Estimates, from a fitted model

For each compound: ML-estimated volume per atom V₀ [Å³]; ML-estimated formation enthalpy per atom [eV/atom]; ML-estimated shear modulus [gigapascals]; ML-estimated hardness [GPa]; ML-estimated bulk modulus [GPa]
DyCd3, 23, -0.33, 28, 1.70, 63
ZnCr4As2H18I2O9, 12.1, -0.91, 13, 1.93, 25.8
Sr2P4Te2H2O17, 12.8, -2.23, 30, 4.48, 54
CsLuO2, 17.7, -2.96, 47, 5.1, 90
Nd3Si2Ir2, 21, -0.92, 35, 6.3, 105
CoVHSO5, 11.4, -1.63, 31, 4.68, 53
KCrNa4C4O10, 13.2, -1.84, 21, 2.51, 44.5
KV3Zn5O13, 13.0, -2.17, 35, 5.8, 86